Rough figures, taken from calculations and perturbed at random.

The approximate DFT-r2SCAN max. ETS over solute jumps for Au-vacancy-assisted migration of Au-site Ge in Au (Fm-3m, fcc) is about 0.84 eV.
The approximate DFT-HSE06 value of the max. ETS over solute jumps for Al-vacancy-assisted migration of Al-site Ge in Al2O3 (C2/m, θ-phase, doubly negative) is about 2.46 eV.
In the case of Se-vacancy-assisted migration of Se-site N in SeZn (F-43m, zinc-blende, singly positive), the max. ETS over solute jumps from approximate DFT-HSE06 is 2.9 eV.
The approximate DFT-r2SCAN result for the max. ETS over solute jumps of W-vacancy-assisted migration of W-site Ga in W (Im-3m, bcc) is 0.03 eV.
Note that the approximate DFT-r2SCAN max. ETS over solute jumps for Al-vacancy-assisted migration of Al-site Cu in Al (Fm-3m, fcc) is about 0.21 eV.
Entry for Mg migration by the vacancy mechanism in Sc2O3 (Ia-3, bixbyite, on Sc's site, paired with a vacancy of Sc, charge -4) (remark: The guest and the vacancy have formal charges of one sign, so they may repel, and be kept together only by the definition): approximate DFT-r2SCAN max. ETS over solute jumps = 2.4 eV.
Modelling O-vacancy-assisted migration of O-site N in HfO2 (Pca21, polar orthorhombic, singly negative) (remark: The program warned of excitonic_instability at the lowest form or on the highest hop, so an electronic state may not be the lowest; At the highest saddle the closed shell isn't the lowest electronic state; If the spin changes on the way, to 2 unpaired electrons, the barrier in HSE06 could be as low as 3.03 eV) with approximate DFT-r2SCAN, one finds that the max. ETS over solute jumps is about 3.38 eV.
With exchange and correlation described by approximate DFT-r2SCAN, the max. ETS over solute jumps for O-vacancy-assisted migration of O-site C in GeO2 (P3121, α-quartz, doubly negative) is 3.1 eV.
[approximate DFT-HSE06] The max. ETS over solute jumps for Y-vacancy-assisted migration of Y-site Ga in FOY (R-3m, rhombohedral, triply negative) is about 2.40 eV.
In the case of C migration by the vacancy mechanism in SnO2 (P42/mnm, rutile, on O's site, paired with a vacancy of O, charge 0, unpaired electrons: 2) (remark: At the lowest form or the saddle a carrier is only weakly bound, and spreads over much of the supercell), the max. ETS over solute jumps from approximate DFT-r2SCAN is about 1.9 eV.
When Cu migration by the vacancy mechanism in MgO (Fm-3m, rock-salt, on Mg's site, paired with a vacancy of Mg, charge -2, unpaired electrons: 1) (remark: The lowest form has the vacancy as far from the guest as the definition allows, so they may repel, and be kept together only by the definition) is treated with approximate DFT-HSE06, the max. ETS over solute jumps is about 1.21 eV.
Checked the approximate DFT-r2SCAN max. ETS over solute jumps for Ti-vacancy-assisted migration of Ti-site Ta in Si2Ti (Fddd, C54) and got 5.4 eV.
